ML estimates for materials that may not exist

We ran ML-r2SCAN+rVV10 on tetragonal Ca2SrSiO in P4/mmm, #123 and found that its E_f is -1.60 eV per atom.
We ran ML-DFT (r2SCAN) on Zr3Au2C2 in R-3m and found that its E_f is -0.79 eV per atom.